# A fitted model's guesses for materials that may not exist

We ran ML-r2SCAN+rVV10 with HSE06 band edges on monolayer MoSSe (S side down) on NbS2 (remark: this method failed a lab check) and found that its electron barrier is 1.55 eV.

We ran ML-r2SCAN+rVV10 with HSE06 band edges on monolayer Bi2Te3 on In(101) (remark: this method failed a lab check) and found that its electron barrier is -0.78 eV.

When ML GaTe on an Ag(110) electrode is calculated with ML-r2SCAN+rVV10 with HSE06 band edges (remark: this method failed a lab check), the electron barrier is 0.39 eV.

We ran ML-r2SCAN+rVV10 with HSE06 band edges on ML Bi$_2$Se$_3$ on a TaN(110) electrode (remark: this method failed a lab check) and found that its electron barrier is -0.52 eV.

When ML α-In$_2$Se$_3$ (tetrahedral In down) on a NiSi$_2$(110) electrode is calculated with ML-r2SCAN+rVV10 with HSE06 band edges (remark: this method failed a lab check), the electron barrier is 0.57 eV.

When ML phosphorene on a Cu(110) electrode is calculated with ML-r2SCAN+rVV10 with HSE06 band edges (remark: this method failed a lab check), the electron barrier is 0.44 eV.

We ran ML-r2SCAN+rVV10 with HSE06 band edges on ML BiOBr on a NiSi$_2$(111) electrode (remark: this method failed a lab check) and found that its electron barrier is -0.22 eV.

We ran ML-r2SCAN+rVV10 with HSE06 band edges on ML PdS$_2$ on a PtTe electrode (remark: this method failed a lab check) and found that its electron barrier is 0.83 eV.